{"compound": "non-crystalline B3Te7 (mass density 2.021 g cm⁻³)", "method": "ML-r²SCAN+rVV10", "remark": "a learned potential made the glass; the potential biases the coordination", "mean number of nearest neighbours": 3.1}